Estimates, from a fitted model

For each compound: ML-estimated energy gap [eV]; ML-estimated linear expansion coefficient [10⁻⁶/K]; ML-estimated atomic volume Ω [Å³]; ML-estimated formation enthalpy [eV/atom]; ML-estimated thermal conductivity k [W/(m K)]
K3.8Na0.2HgAs2, 1.20, 31.0, 37.4, -0.51, 0.98
YBi0.5As1.5ClO4, 2.83, 13.0, 15.70, -2.2, 1.41
Ag2Ba2Te3, 1.58, 16.5, 32.7, -1.2, 0.60
Ag0.05Rb0.95TbSe2, 2.71, 16.1, 30.3, -1.9, 1.50
SnTi2Mg2Sr2Se10, 1.10, 14.6, 25.1, -1.4, 0.60
NaGe2SbS6, 2.31, 16.0, 23.9, -0.55, 0.96
Cu2ZnSn0.08Ge0.92S4, 2.06, 9.4, 18.86, -0.58, 3.35
Pt9Ta2Ca5O19, 1.64, 9.8, 12.75, -1.8, 3.36
Zn0.73Be0.27Te, 2.65, 8.5, 26.5, -0.55, 6.7
IrZrCa2O6, 0.79, 8.4, 12.02, -2.8, 3.26
In1.9Y0.1O3 (Ia-3), 3.50, 8.9, 13.01, -2.0, 7.7
Bi4TaP3O16, 3.51, 9.4, 13.62, -2.1, 1.56
NdLa2O4Cl, 4.70, 13.6, 17.91, -3.6, 2.42
Hg3K2Se4, 1.86, 24.0, 28.9, -0.67, 0.427
Sr2Ni0.43Zn0.57MoO6, 2.37, 11.4, 12.32, -2.5, 2.00
GaSb0.7As0.3, 0.68, 6.6, 26.5, -0.27, 11.2
Co1.7Ni0.3ZnS4, 0.57, 10.6, 16.06, -0.62, 3.99
Cr5TlO8 (C2/m, no. 12), 2.24, 7.7, 11.04, -2.2, 3.82
Bi6Ag2Co3Zn3S16, 1.06, 11.9, 21.8, -0.47, 0.81
Be2Ge0.99Si0.01O4, 6.54, 4.6, 9.38, -2.7, 16.1
FeH9N3Cl3, 3.06, 23.7, 11.21, -0.63, 1.78
Sr0.99Ba0.01Se, 3.95, 14.8, 30.4, -2.3, 6.6
ONS (Pmmn, no. 59), 3.68, 30.0, 16.53, -0.05, 3.59
CsHf0.9W1.1O6, 3.64, 6.6, 16.22, -2.8, 2.00
Ga3IO4, 3.40, 10.4, 15.83, -2.0, 4.24
N0.05Hg0.95Br, 2.48, 49.0, 30.1, -0.49, 0.399
Nb2ScNO5, 2.52, 7.2, 11.27, -2.9, 3.12
IrCdSr3S6, 1.70, 12.7, 23.1, -1.5, 1.09
SeBr6O2, 1.98, 32.9, 28.4, -0.24, 0.96
Na0.65Li0.35SnAs, 0.65, 21.4, 25.4, -0.38, 1.68
V2CsS3, 0.58, 20.4, 23.2, -1.3, 1.74
SiSb1.96P0.04, 0.58, 12.7, 25.5, -0.03, 5.7